Estimated by a model fitted to DFT

ML-estimated r2SCAN+rVV10 predicts that fcc Rh (100) deposited on tetragonal La2Pd2O5 (100) (remark: this method failed a lab check: work of separation) has a separation work of 1.64 J/m^2.
ML-estimated r2SCAN+rVV10 gives hexagonal Nd (0001) deposited on hexagonal MgB2 (0001) a separation work of 4.43 J/m^2.
ML-estimated r2SCAN+rVV10 gives hexagonal Ru (10-11) deposited on hexagonal SrPd5 (0001) a separation work of 4.34 J/m^2.
ML-estimated r2SCAN+rVV10 gives P63/mmc AuSn(0001) on R-3m TlBiTe2(0001) (remark: this method failed a lab check: work of separation) a separation work of 0.47 J/m^2.
ML-estimated r2SCAN+rVV10 predicts that Fd-3m LiGa(111) on P63/mmc VP(10-10) has a separation work of 1.24 J/m^2.
ML-estimated r2SCAN+rVV10 gives hexagonal Hf (10-10) deposited on 6H SiC (10-10) (remark: this method failed a lab check: work of separation) a separation work of 5.31 J/m^2.
ML-estimated r2SCAN+rVV10 predicts that MAX-phase Ti2GaN (0001) deposited on trigonal Ni2In3 (01-11) has a separation work of 3.28 J/m^2.
ML-estimated r2SCAN+rVV10 predicts that monoclinic NbTe2 (10-1) deposited on scheelite CaWO4 (001) (remark: this method failed a lab check: work of separation) has a separation work of 0.28 J/m^2.
ML-estimated r2SCAN+rVV10 predicts that brookite-type TiO2 (110) covered by NiAl (110) (remark: this method failed a lab check: a work of adhesion's change between two substrates) has an ideal work of separation (W_sep) of 0.84 J/m^2.
ML-estimated r2SCAN+rVV10 predicts that cubic Sc3InN (100) deposited on α-CdP2 (010) (remark: this method failed a lab check: work of separation) has a separation work of 1.79 J/m^2.
ML-estimated r2SCAN+rVV10 gives ReO3 (110) covered by Rh (001) (remark: this method has passed no lab check, and failed one on pairs that react) an ideal work of separation (W_sep) of 1.38 J/m^2.
ML-estimated r2SCAN+rVV10 gives AlB2-type YbSi2 (10-11) deposited on cubic TiN (100) a separation work of 1.16 J/m^2.
ML-estimated r2SCAN+rVV10 predicts that monoclinic Pt3Si (10-1) deposited on cubic CaS (100) (remark: this method failed a lab check: work of separation) has a separation work of 1.36 J/m^2.
ML-estimated r2SCAN+rVV10 gives L12 CuAu3 (111) deposited on tetragonal SnO2 (101) (remark: this method failed a lab check: work of separation) a separation work of 1.49 J/m^2.
ML-estimated r2SCAN+rVV10 predicts that Si-terminated Mo5Si3 (110) covered by CuAu (101) (remark: this method has passed no lab check, and failed one on pairs that react) has an ideal work of separation (W_sep) of 2.55 J/m^2.
ML-estimated r2SCAN+rVV10 predicts that zircon-type NbBO4 (100) deposited on trigonal HfSe2 (0001) has a separation work of 0.27 J/m^2.